Estimates, from a fitted model

# ML-estimated thermal conductivity [W/(cm K)]; ML-estimated bulk modulus [GPa]
CrSiSe3, 0.020 42.2
YbMg2Pt2, 0.41 94
K6ZnTe4, 0.009 17.0
P4S13Cl2, 0.022 11.7
BaGeS3, 0.011 30.0
Ba2Sr3Si4, 0.012 37.7
C9.5N0.5H8, 0.044 9.1
Rb2Mg8CuAu3, 0.22 38.4
Hf0.5Ti0.5MgSb (F-43m), 0.069 76
SmFeS3, 0.015 81
InSbSe3 (Pnma), 0.0071 33.5
Ir0.67Se1.94Te0.06, 0.028 91
Eu3Y3GeCl11, 0.009 33.5
Cu1.8Se0.8S0.2, 0.009 80
Ca2Eu2Sb2O, 0.016 50
Mg0.12Mn0.084Be0.04Zn0.756Se, 0.032 63
Al4ZnSe8Pb (P-4), 0.010 36.1
Ho3SbO7, 0.017 164
KAlGe3O8, 0.026 66
CuSbSCl2, 0.010 35.3
In0.24Ga0.76N (P63mc), 0.34 174
AsOCl, 0.020 13.8
Si3Os2S10, 0.09 36.4
Be2.74Al0.26O4, 0.12 167